TiAlNiGeB (Pm), (11$\bar{1}$)-oriented surface
functional: ML-r2SCAN
surface energy per unit area: 1.66 J m⁻²

BaZn$_2$F$_6$ (P$\bar{3}$1m), (11$\bar{2}$0)-oriented surface
functional: ML-r²SCAN+U
surface energy per unit area: 0.50 J m⁻²

Ba$_2$SrZrTc$_4$Ge$_4$ (P2$_1$/c), (110)-oriented surface
functional: ML-r2SCAN
surface energy per unit area: 0.83 J m⁻²

Sr3PdZn3 (C2/m), (31-1) surface
functional: ML-r2SCAN
surface energy per unit area: 0.59 J m⁻²

CaAl$_4$O$_{10}$ (Pmm2), (010)-oriented surface
functional: ML-r2SCAN
surface energy per unit area: 0.96 J m⁻²

Sc$_3$Cu$_4$Ge$_{13}$ (Pm$\bar{3}$n), (110)-oriented surface
functional: ML-r2SCAN
surface energy per unit area: 0.70 J m⁻²

Pd$_5$Ag$_3$Au$_4$ (Pmm2), (120)-oriented surface
functional: ML-r2SCAN
surface energy per unit area: 1.25 J m⁻²

NaLiSn$_2$Te$_3$ (P6$_3$mc), (11$\bar{2}$0)-oriented surface
functional: ML-r²SCAN+rVV10
surface energy per unit area: 0.39 J m⁻²